Estimated by a model fitted to DFT

{"compound": "P63/mmc AlTi4N3(0001) on Pm-3m LaZn(111)", "method": "ML-predicted r2SCAN+rVV10", "work of separation [J/m²]": 2.98}